Neural-network predictions for real and hypothetical materials (not first-principles results):

ML-r2SCAN run on ZnAl4P2Te4(010) surface (C222) finished: specific surface energy = 0.44 J m⁻²
ML-r2SCAN run on CaNb2O4(210) surface (Pnma) finished: specific surface energy = 1.41 J m⁻²
ML-r2SCAN run on Ca2CoIr3(10-14) surface (R-3m) finished: specific surface energy = 1.66 J m⁻²
ML-r2SCAN run on Cu3AlC(100) surface (Pm-3m) finished: specific surface energy = 1.14 J m⁻²
ML-r2SCAN run on Zr5Te3S(10-11) surface (P6_3/mcm) finished: specific surface energy = 0.94 J m⁻²
ML-r2SCAN run on ScBiGa2S6(01-11) surface (P3_1) finished: specific surface energy = 0.40 J m⁻²
ML-r2SCAN run on KTe2S4(001) surface (Pmmn) finished: specific surface energy = 0.12 J m⁻²
ML-r²SCAN+rVV10 run on Al31RuO48(11-23) surface (R3) finished: specific surface energy = 2.19 J m⁻²
ML-r2SCAN run on ScNi4P3(11-22) surface (P-62c) finished: specific surface energy = 1.29 J m⁻²
ML-r2SCAN run on Mg3RhBi(100) surface (Cmcm) finished: specific surface energy = 0.76 J m⁻²
ML-r2SCAN run on TaNbV2Ni2 (Amm2), (013) surface finished: specific surface energy = 2.78 J m⁻²
ML-r²SCAN+rVV10 run on SrBaMgSbP(130) surface (Cmc2_1) finished: specific surface energy = 0.70 J m⁻²